Estimated by a model fitted to DFT

The Si–W complex (Si_Ga–W_Ga) in ZB gallium arsenide was studied in ML-predicted HSE06, where its binding energy (positive if they attract) (Fermi level at the valence band's top) equals -0.76 eV.
Na on Y's site next to Si on Y's site in cubic Y2O3 [Ia-3] was studied in ML-HSE06 (remark: shallow levels aren't counted), where its transition level above valence band (+1/0) equals 1.07 eV.
The Cd–Ni complex (Cd_Hf–Ni_Si) in HfSiO4 (hafnium silicate) [No. 141] was studied in ML-HSE06 (remark: shallow levels aren't counted), where its transition level above valence band (+1/0) equals 0.46 eV.
The Ca–Co complex (Ca_Al–Co_i) in alpha-alumina was studied in surrogate HSE06, where its binding energy (positive if they attract) (Fermi level at the valence band's top) equals -0.18 eV.
The O–Si complex (O_Ga–Si_Ga) in InGaZnO4 (IGZO) [No. 10] (compositionally ordered alloy) was studied in ML-predicted HSE06 (remark: shallow levels aren't counted), where its transition level above valence band (+3/+2) equals 0.25 eV.
Within ML-HSE06, the Ge–Li complex (Ge_Al–Li_Al) in zinc blende aluminum arsenide [No. 216] is found to have a binding energy (positive if they attract) (Fermi level at mid-gap) of 0.73 eV.
Within ML-HSE06, Sb on Si's site next to interstitial F in 4H-SiC [P63mc] is found to have a binding energy (positive if they attract) (Sb_Si(+1) + F_i(+1) → Sb_Si–F_i(+2)) of -0.45 eV.
Within surrogate r2SCAN, O-vacancy-assisted migration of O-site C in ZrO2 (zirconia) [No. 137] (tetragonal, 2- charge state) is found to have a migration barrier of 2.63 eV.
C on O's site next to F on O's site in wurtzite BeO [P63mc] was studied in ML-predicted HSE06, where its binding energy (positive if they attract) (between neutral defects) equals 5.21 eV.
The In–N complex (In_Hf–N_i) in monoclinic hafnium oxide was studied in surrogate HSE06, where its binding energy (positive if they attract) (between neutral defects) equals 2.53 eV.
P on N's site next to interstitial Li in Si2N2O [Cmc21] was studied in estimated HSE06 (remark: shallow levels aren't counted), where its transition level below conduction band (+2/+1) equals 6.38 eV.
The Ti–C complex (Ti_Mg–C_i) in MgO (magnesium oxide) [No. 225] was studied in surrogate HSE06, where its binding energy (positive if they attract) (Ti_Mg(+1) + C_i(0) → Ti_Mg–C_i(+1)) equals 1.16 eV.
Within ML-predicted HSE06, the Ti–vacancy complex (Ti_B–v_B) in zinc blende boron arsenide is found to have a binding energy (positive if they attract) (Ti_B(0) + v_B(-1) → Ti_B–v_B(-1)) of 1.55 eV.
Ge on Al's site next to S on O's site in rhombohedral LaAlO3 [R-3c] was studied in estimated HSE06, where its binding energy (positive if they attract) (Ge_Al(+1) + S_O(+4) → Ge_Al–S_O(+5)) equals -0.65 eV.
The Fe–Ni complex (Fe_Al–Ni_i) in wurtzite aluminum nitride was studied in estimated HSE06, where its binding energy (positive if they attract) (Fe_Al(-1) + Ni_i(0) → Fe_Al–Ni_i(-1)) equals 0.66 eV.
Within ML-HSE06, the Mg–Nb complex (Mg_Zr–Nb_Zr) in ZrSiO4 (zirconium silicate) [No. 141] (remark: shallow levels aren't counted) is found to have a transition level above valence band (+2/+1) of 0.11 eV.
Within estimated HSE06, a vacancy of Ge next to interstitial N in zinc-blende SiGe [F-43m] (an ordered alloy) is found to have a binding energy (positive if they attract) (between neutral defects) of 2.61 eV.
Within estimated HSE06, Al on W's site next to Cd on W's site in 2H-WSe2 [P63/mmc] (remark: shallow levels aren't counted) is found to have a transition level below conduction band (-2/-3) of 0.55 eV.
Within ML-predicted r2SCAN, W_i diffusion in SrTiO3 (strontium titanate) [No. 140] (tetragonal, 2+ charge state) is found to have a migration barrier of 1.95 eV.
Within surrogate HSE06, the Zn–Li complex (Zn_Si–Li_i) in low quartz (silica) is found to have a binding energy (positive if they attract) (Zn_Si(0) + Li_i(+1) → Zn_Si–Li_i(+1)) of 0.66 eV.
I migration by the interstitial mechanism in ZnTe [F-43m] (zinc-blende, charge +3) was studied in estimated r2SCAN, where its migration barrier equals 1.13 eV.
O on S's site next to P on Mo's site in 2H-MoS2 [P63/mmc] was studied in ML-estimated HSE06, where its binding energy (positive if they attract) (O_S(0) + P_Mo(-1) → O_S–P_Mo(-1)) equals 0.21 eV.
Within surrogate r2SCAN, Nb_i diffusion in GeO2 (germanium dioxide) [No. 136] (rutile, neutral charge state) is found to have a migration barrier of 1.19 eV.
The Sb–Sn complex (Sb_In–Sn_In) in c-indium oxide was studied in ML-HSE06, where its binding energy (positive if they attract) (Fermi level at the host's own trapped hole's level) equals -0.7 eV.